Estimates, from a fitted model

# ML-estimated work function [eV]; ML-estimated modulus of rigidity [GPa]; ML-estimated enthalpy of formation [eV/atom]; ML-estimated Young's modulus [GPa]; ML-estimated thermal conductivity k [W/(m K)]
Mg$_{0.92}$Ni$_{0.08}$O is 4.2 126 -2.93 299 14.9
BaScAu is 2.4 13.4 -0.54 36.0 2.11
Sr0.07La0.93B6 is 2.7 125 -0.54 295 90
LaSn$_{5.85}$Ga$_{0.01}$ (Pm$\bar{3}$m, no. 221) is 4.0 20.4 -0.36 56 21.0
Gd$_2$Ge$_2$Cd (P4/mbm, no. 127) is 3.8 47.2 -0.76 114 9.1
NdS$_6$ (Pm$\bar{3}$m, no. 221) is 4.9 14.2 -0.86 35.2 1.42
Nd$_{0.25}$Ce$_{0.75}$ is 2.9 14.4 -0.08 36.2 7.7
Hf0.9Ti0.1C0.94 is 4.2 191 -1.07 441 29.2